Surrogate-model predictions for materials that may not exist (not simulated directly).

ML-r²SCAN predicts that Ca25 La12 Pd8 Sn20 [Pmmn] has a plasma frequency of 1.11 eV.